Approximate values from a learned model for real and hypothetical materials

ML-r2SCAN meta-GGA run on largely disordered AgTi on amorphous Al2O3 with 7 O/nm² between them (remark: a learned potential made the glass) finished: unrelaxed W_sep = 2.98 J/m2
ML-r2SCAN meta-GGA run on amorphous ZrO2 covered by OsW (remark: a learned potential made the glass) finished: unrelaxed W_sep = 3.04 J/m2